Estimates, from a fitted model

For each compound: ML-estimated energy gap [eV]; ML-estimated linear thermal expansion coefficient [10⁻⁶/K]
In₀.₈Ga₀.₂CuS₂: 1.60 8.8
BaBi₂O₉Sb₂: 2.99 9.6
NaInS₁.₁₉Se₀.₈₁: 2.63 18.5
O₆SbSr₂Y: 4.14 8.3
Ga₀.₇Bi₁.₃Te₃ [#166]: 0.30 17.4
ZnAg6Se4: 0.85 17.6
CdO₈W₂Y: 4.02 8.2
BaGa₂O₆Si: 5.17 7.9